ML-r²SCAN on a learned potential's paths predicts that migration of the O vacancy in Sr2Al5O9 [P4/mmm] (path: the easiest) has an E_m of 1.43 eV. ML-r²SCAN+rVV10 on a learned potential's paths predicts that In diffusing interstitially in ordered InSb0.75As0.25 [P-43m] (path: the easiest) has an E_m of 0.70 eV. ML-HSE06 on a learned potential's paths gives migration of the O vacancy in GeO2 (germanium oxide) [P4_2/mnm] (ion charge: -2, path: the easiest) an E_m of 1.72 eV. ML-r²SCAN on a learned potential's paths predicts that migration of the Co vacancy in HfBeAl2Co2 [I4/mcm] (path: the easiest) has an E_m of 2.04 eV. ML-r²SCAN on a learned potential's paths predicts that Mg diffusing interstitially in Mg3ZrSiWO10 [Immm] (ion charge: 2, path: the easiest) has an E_m of 0.68 eV. ML-r²SCAN on a learned potential's paths predicts that P migration by the vacancy mechanism in La2Zr2P3 [P-42c] (path: the easiest) has an E_m of 2.10 eV. ML-r²SCAN on a learned potential's paths gives N diffusing interstitially in Y2Hf2N3 [C2/m] (path: the easiest) an E_m of 1.13 eV. ML-r²SCAN on a learned potential's paths gives Ca diffusing interstitially in Sr4Ca12Si17C34 [Im-3m] (path: the easiest) an E_m of 1.08 eV. ML-r²SCAN+rVV10 on a learned potential's paths predicts that P diffusing interstitially in BeSiP2 [I-42d] (path: the easiest) has an E_m of 0.66 eV. ML-r²SCAN+U on a learned potential's paths predicts that Li migration by the vacancy mechanism in LiNi2TeO6 [Pm] (charge: 2, path: the easiest) has an E_m of 1.05 eV. ML-HSE06 on a learned potential's paths predicts that O diffusing interstitially in Sc3YO6 [Ia-3] (ion charge: -2, path: the easiest) has an E_m of 1.11 eV. ML-r²SCAN+U+rVV10 on a learned potential's paths gives migration of the K vacancy in Cs2KCoCl6 [Immm] (ion charge: 1, path: the easiest) an E_m of 0.95 eV. ML-r²SCAN on a learned potential's paths predicts that Sr migration by the vacancy mechanism in SrOs4Sb12 [Im-3] (path: the easiest) has an E_m of 3.51 eV. ML-r²SCAN on a learned potential's paths predicts that H migration by the interstitial mechanism in CeMnSnH [Pnma] (path: the easiest) has an E_m of 0.45 eV. ML-r²SCAN on a learned potential's paths gives migration of the Na vacancy in NaBe2(LaO3)F2 [C2] (ion charge: 1, path: the easiest) an E_m of 0.84 eV. ML-r²SCAN on a learned potential's paths predicts that migration of the Tm vacancy in Tm3Sb5O12 [I-43m] (ion charge: -1, path: the easiest) has an E_m of 2.65 eV. ML-r²SCAN on a learned potential's paths gives C diffusing interstitially in Ti2InC MAX phase (path: the easiest) an E_m of 1.26 eV. ML-r²SCAN+rVV10 on a learned potential's paths gives Zn diffusing interstitially in ZnSnP2 (zinc tin phosphide) [I-42d] (ion charge: 2, path: the easiest) an E_m of 0.55 eV. ML-r²SCAN on a learned potential's paths predicts that migration of the Rh vacancy in Co3Ni2Rh3 [P4/mmm] (path: the easiest) has an E_m of 1.53 eV. ML-HSE06 on a learned potential's paths gives O migration by the vacancy mechanism in SrCdB8O14 [Pmn21] (charge: -2, path: the easiest) an E_m of 1.27 eV. ML-HSE06 on a learned potential's paths gives migration of the vanadium vacancy in Ga2VMoO6 [C2/c] (ion charge: 2, path: the easiest) an E_m of 2.02 eV. ML-r²SCAN on a learned potential's paths predicts that Ba migration by the vacancy mechanism in BaSi4O9 [P-6c2] (charge: 2, path: the easiest) has an E_m of 2.04 eV. ML-r²SCAN+rVV10 on a learned potential's paths gives migration of the Sr vacancy in Sr3Al2As4 [C2/c] (ion charge: 2, path: the easiest) an E_m of 0.93 eV. ML-r²SCAN+U on a learned potential's paths predicts that migration of the Sr vacancy in Sr2YFe2GaO7 [Ima2] (ion charge: 2, path: the easiest) has an E_m of 1.21 eV. ML-HSE06 on a learned potential's paths predicts that C diffusing interstitially in C2CoSiS4 [I-42m] (ion charge: 1, path: the easiest) has an E_m of 0.93 eV. ML-HSE06 on a learned potential's paths predicts that migration of the Cd vacancy in CdV2O4 [I4_1/a] (ion charge: 2, path: the easiest) has an E_m of 0.48 eV. ML-r²SCAN+rVV10 on a learned potential's paths predicts that Ba migration by the interstitial mechanism in Ba8Zn3CdSb4 [P212121] (charge: 1, path: the easiest) has an E_m of 0.44 eV. ML-r²SCAN on a learned potential's paths predicts that Ca diffusing interstitially in CaTiO3 (calcium titanium oxide) [R-3] (ion charge: 2, path: the easiest) has an E_m of 1.14 eV. ML-r²SCAN on a learned potential's paths gives migration of the Se vacancy in Pd5TlSe [P4/mmm] (path: the easiest) an E_m of 2.27 eV. ML-HSE06 on a learned potential's paths predicts that migration of the O vacancy in Nb2O5 (niobia) [C2/m] (ion charge: -2, path: the easiest) has an E_m of 0.80 eV. ML-HSE06 on a learned potential's paths predicts that Zn diffusing interstitially in ZnGa2Se4 (zinc gallium selenide) [I-4] (ion charge: 2, path: the easiest) has an E_m of 0.87 eV. ML-r²SCAN on a learned potential's paths predicts that Zn diffusing interstitially in Ca6Zn16Ag [P-3m1] (path: the easiest) has an E_m of 0.18 eV.